Machine-learning estimates for known or invented materials.

compound	space group	system	method	remark	result
orthorhombic CrSeO3	Pnma	T = 300 K	ML-r2SCAN+U	-	median lifetime of heat-carrying phonons 11 ps
tetragonal Np2Pt2Mg	P4/mbm	-	ML-r2SCAN meta-GGA	-	characteristic Debye temperature Θ 193 K
orthorhombic LaPtSb	Pnma	-	ML-r2SCAN meta-GGA	-	DOS(E_F) (with SOC) 0.16 per eV per atom
Y2PPd9	P4/mmm	-	ML-r2SCAN meta-GGA	-	imaginary part of the interband dielectric function at 3 eV 17
tetragonal MoCrPt6	P4/mmm	-	ML-r2SCAN meta-GGA	-	maximum spin moment within an atomic sphere 3.4 μ_B
ZnAlAsSe	R3m	Si on Se's site	ML-r2SCAN, against HSE06's band edges	-	distance of the deepest charge transition level from the closer band edge 0.9 eV
orthorhombic VAlO3	Cmcm	-	ML-r2SCAN+U	-	ΔE to next CB (same spin) 0.1 eV
rhombohedral Pb7TeBr12	R-3	-	ML-r2SCAN + spin-orbit coupling	-	linear spin-splitting coefficient for holes 0.000 eV Å
orthorhombic BaPd2Zn3	Cmcm	-	ML-r2SCAN meta-GGA	-	C13 52 GPa
Ga4Se3I6	Pnnm	-	ML-r2SCAN meta-GGA	-	estimated smallest direct band-gap energy E_g,dir 2.1 eV
Ag(111) deposited on Sn-terminated CaSnO3(010)	-	-	ML-r2SCAN+rVV10	this method failed a lab check	W_ad (capped at 2γ_metal) 1.2 J/m2
triclinic MgInGa2O6	P-1	-	ML-HSE06 hybrid DFT	-	theoretical density 5.3 g/cm3
hexagonal Ca5Mn5Al13SnPd7	P-6m2	-	ML-r2SCAN meta-GGA	-	atomic volume 19 Å³ per atom
rhombohedral GeIn	R3m	-	ML-r2SCAN+rVV10	-	density of states at the Fermi level 0.29 per eV per atom
orthorhombic AgCoGeO4	Imma	-	ML-r2SCAN+U	-	estimated dE_g^dir/d ln V -2.7 eV
orthorhombic RuPdSi2	Fdd2	-	ML-r2SCAN meta-GGA	-	imaginary part of the interband dielectric function at 1.25 eV 18